Machine-learning estimates, not calculations

| Compound | Case | Theory | Remark | Result |
|---|---|---|---|---|
| aluminium nitride | Mn_{Al}–Ti_{Al} | surrogate hybrid DFT (HSE06) | shallow levels aren't counted | transition level above valence band (+2/+1) 0.74 eV |
| monoclinic hafnium dioxide | Ta_{Hf}–Te_{O} | ML-predicted hybrid DFT (HSE06) | shallow levels aren't counted | transition level above valence band (+7/+5) 0.7 eV |